Estimates, from a fitted model

# ML-estimated lattice constant a [Å]; ML-estimated shear modulus [GPa]; ML-estimated thermal conductivity k [W/(m K)]; ML-estimated enthalpy of formation [eV/atom]; ML-estimated average atomic volume [Å^3]
tetragonal Fe2Ge2Mg (space group No. 127) = 5.164, 51, 3.6, -0.17, 14.94
RbSnSb (space group P4/nmm) = 4.590, 11.8, 1.2, -0.39, 38.2
rhombohedral Li4Si2Zr (space group No. 166) = 5.736, 33.3, 2.8, -0.40, 17.03
tetragonal Na2O10Ti3Y2 (space group No. 139) = 3.812, 79, 2.2, -3.29, 11.82
cubic Cr2SnV (space group No. 223) = 5.265, 63, 7.4, -0.06, 14.62
cubic Mg3NRe (space group No. 221) = 4.401, 73, 14, -0.41, 14.80
AlNi0.88Cu0.12 (space group Pm-3m) = 2.987, 74, 74, -0.59, 12.23
Sc3Ag2SeS6 (space group P-62m) = 8.06, 28.1, 1.3, -1.42, 20.1